melt-quenched amorphous B₂O₃–Ta₂O₅–HfO₂ (34.2 mol% B₂O₃, 32.5 mol% Ta₂O₅, 33.3 mol% HfO₂) | ML-r²SCAN+rVV10 (remark: a learned potential made the glass) | formation energy: -2.95 eV/atom